# Estimates from a network trained on simulations (not simulated directly)

When Sn on In's site in InSc3O6 (space group P21/m) is calculated with ML-DD-RSH-CAM (remark: further charges may be stable), the (0/+) level relative to the valence band maximum is 4.73 eV. We ran ML-HSE on Sr on the Ag site in tetragonal AgAlS₄Zn₂ (space group I-42m, #121) (remark: further charges may be stable) and found that its (0/+) level relative to the valence band maximum is 3.11 eV. When F on the O site in monoclinic Ge₃O₆W (space group C2/c, #15) is calculated with ML-r2SCAN with HSE06 band edges (remark: further charges may be stable), the (0/+) level relative to the valence band maximum is 2.01 eV. When Sr on the Ga site in tetragonal GaInN₂ (space group I-42d, #122) is calculated with ML-HSE (remark: further charges may be stable), the (0/+) level relative to the valence band maximum is 0.33 eV. We ran ML-r2SCAN with HSE06 band edges on an interstitial H atom in orthorhombic calcium azide (space group Fddd, #70) (remark: further charges may be stable) and found that its (0/+) level relative to the valence band maximum is 2.21 eV. We ran ML-r2SCAN with HSE06 band edges on Co on the Mg site in wurtzite-derived Mg₂N₃P (remark: further charges may be stable) and found that its (0/+) level relative to the valence band maximum is 0.90 eV. We ran ML-HSE on La on the Hg site in orthorhombic BeHgSe₂ (space group Pna2₁, #33) (remark: further charges may be stable) and found that its (0/+) level relative to the valence band maximum is 1.90 eV. We ran ML-HSE on Cr on the Zn site in cubic BeSe₄Zn₃ (space group P-43m, #215) (remark: further charges may be stable) and found that its (0/+) level relative to the valence band maximum is 0.43 eV. When a vacant O site in orthorhombic AuMgO₄V (space group Cmcm, #63) is calculated with ML-DD-RSH-CAM (remark: further charges may be stable), the (0/+) level relative to the valence band maximum is 1.87 eV. When S on the Mg site in tetragonal Mg₂SSe (space group P-4m2, #115) is calculated with ML-HSE (remark: further charges may be stable), the (0/+) level relative to the valence band maximum is 0.96 eV. We ran ML-HSE on Rb on the Ba site in cubic barium selenide (space group Fm-3m, #225) (remark: further charges may be stable) and found that its (0/+) level relative to the valence band maximum is 0.03 eV. We ran ML-HSE on a vacant C site in triclinic C₁₄H₂₆MgO₂₀S₂ (space group P-1, #2) (remark: further charges may be stable) and found that its (0/+) level relative to the valence band maximum is 0.50 eV. When a native O interstitial in monoclinic sodium scandium diphosphate (space group P2₁/c, #14) is calculated with ML-HSE (remark: further charges may be stable), the (0/+) level relative to the valence band maximum is 1.36 eV. We ran ML-r2SCAN+rVV10 with HSE06 band edges on La on Ca's site in Sr2CaAl2As4 (space group C2/m) (remark: further charges may be stable) and found that its (0/+) level relative to the valence band maximum is 0.86 eV. We ran ML-r2SCAN with HSE06 band edges on Ti on Mg's site in Mg4TiN4 (space group P-1) (remark: further charges may be stable) and found that its (0/+) level relative to the valence band maximum is 2.74 eV. When Se on the Zn site in orthorhombic SSe₄Zn₅ (space group Imm2, #44) is calculated with ML-HSE (remark: further charges may be stable), the (0/+) level relative to the valence band maximum is 0.53 eV. We ran ML-DD-RSH-CAM on Ta on Ti's site in Ba3Ti2O7 (space group Fmm2) (remark: further charges may be stable) and found that its (0/+) level relative to the valence band maximum is 4.35 eV. We ran ML-PBE0 on Pt on the Al site in rhombohedral lanthanum aluminate (space group R-3c, #167) (remark: further charges may be stable) and found that its (0/+) level relative to the valence band maximum is 3.80 eV. When Br on the O site in monoclinic HLiO₄PbSi (space group P2₁, #4) is calculated with ML-DD-RSH-CAM (remark: further charges may be stable), the (0/+) level relative to the valence band maximum is 4.59 eV. When F on Se's site in La4SeS5 (space group C2/m) is calculated with ML-DD-RSH-CAM (remark: further charges may be stable), the (0/+) level relative to the valence band maximum is 1.87 eV. We ran ML-r²SCAN on Se at a substitutional site in cubic germanium (space group Fd-3m, #227) (remark: further charges may be stable) and found that its (0/+) level relative to the valence band maximum is 0.54 eV. When a vacant vanadium site in monoclinic barium metavanadate (space group C2/m, #12) is calculated with ML-r2SCAN with HSE06 band edges (remark: further charges may be stable), the (0/+) level relative to the valence band maximum is 1.37 eV. When Bi on the Sr site in orthorhombic BiBrO₂Sr (space group Cmcm, #63) is calculated with ML-HSE (remark: further charges may be stable), the (0/+) level relative to the valence band maximum is 3.43 eV. When interstitial Zn in ZnCO3 (space group R-3c) is calculated with ML-HSE (remark: further charges may be stable), the (0/+) level relative to the valence band maximum is 3.91 eV.